Formula	Theory	Remark	eWF [eV]
largely disordered HfPb/a-ZrO2	ML-r²SCAN	a learned potential made the glass; this method failed a lab check	3.59
crystalline W3TaN4/a-HfO2	ML-r²SCAN	a learned potential made the glass; this method failed a lab check	4.75
crystalline AuNb/a-ZrO2	ML-r²SCAN	a learned potential made the glass; this method failed a lab check	3.92
AlMo/a-Al2O3	ML-r²SCAN	a learned potential made the glass; this method failed a lab check	3.76
Al3Mn/a-ZrO2	ML-r²SCAN	a learned potential made the glass; this method failed a lab check	3.61
CoSr on amorphous ZrO2	ML-r²SCAN	a learned potential made the glass; this method failed a lab check	3.54
crystalline HfVN2 on amorphous HfO2 with 7 O/nm² between them	ML-r²SCAN	a learned potential made the glass; this method failed a lab check	4.78
crystalline CdTi on amorphous HfO2 with 7 O/nm² between them	ML-r²SCAN	a learned potential made the glass; this method failed a lab check	3.87
AuTi on amorphous ZrO2	ML-r²SCAN	a learned potential made the glass; this method failed a lab check	3.89
largely disordered Au3Ca on amorphous HfO2 with 7 O/nm² between them	ML-r²SCAN	a learned potential made the glass; this method failed a lab check	5.17
crystalline WN on amorphous SiO2	ML-r²SCAN	a learned potential made the glass; this method failed a lab check	4.36
Cd3Ta/a-SiO2	ML-r²SCAN	a learned potential made the glass; this method failed a lab check	3.79
Cr3Co/a-SiO2	ML-r²SCAN	a learned potential made the glass; this method failed a lab check	4.10
crystalline Ti3Ta on amorphous HfO2 with 2 O/nm² between them	ML-r²SCAN	a learned potential made the glass; this method failed a lab check	3.65
Ni3Sr on amorphous SiO2	ML-r²SCAN	a learned potential made the glass; this method failed a lab check	3.06
Sb3Sr/a-ZrO2, with 7 interfacial O atoms per nm²	ML-r²SCAN	a learned potential made the glass; this method failed a lab check	4.54
CoMo/a-ZrO2	ML-r²SCAN	a learned potential made the glass; this method failed a lab check	4.17
PtSi3 on amorphous Al2O3 with 7 O/nm² between them	ML-r²SCAN	a learned potential made the glass; this method failed a lab check	4.34
crystalline Hf3NbC4/a-ZrO2, with 2 interfacial O atoms per nm²	ML-r²SCAN	a learned potential made the glass; this method failed a lab check	4.01
OsZr/a-HfSiO4, with 7 interfacial O atoms per nm²	ML-r²SCAN	a learned potential made the glass; this method failed a lab check	4.09
crystalline TaZrN2/a-HfO2	ML-r²SCAN	a learned potential made the glass; this method failed a lab check	4.29
IrBe/a-ZrO2	ML-r²SCAN	a learned potential made the glass; this method failed a lab check	4.25
Ir3Y/a-HfO2, with 2 interfacial O atoms per nm²	ML-r²SCAN	a learned potential made the glass; this method failed a lab check	4.28
largely disordered Ba3Al/a-SiO2	ML-r²SCAN	a learned potential made the glass; this method failed a lab check	2.79
LaSb/a-HfO2, with 4.5 interfacial O atoms per nm²	ML-r²SCAN	a learned potential made the glass; this method failed a lab check	3.80
HfRh on amorphous Al2O3 with 4.5 O/nm² between them	ML-r²SCAN	a learned potential made the glass; this method failed a lab check	4.13
crystalline MoAlN2/a-ZrO2	ML-r²SCAN	a learned potential made the glass; this method failed a lab check	3.65
Al3La on amorphous Al2O3	ML-r²SCAN	a learned potential made the glass; this method failed a lab check	3.48
Ti3Pt/a-ZrO2, with 2 interfacial O atoms per nm²	ML-r²SCAN	a learned potential made the glass; this method failed a lab check	3.71
TlV/a-Al2O3	ML-r²SCAN	a learned potential made the glass; this method failed a lab check	3.96
largely disordered BaMo/a-ZrO2	ML-r²SCAN	a learned potential made the glass; this method failed a lab check	3.49
W3V/a-ZrO2	ML-r²SCAN	a learned potential made the glass; this method failed a lab check	4.01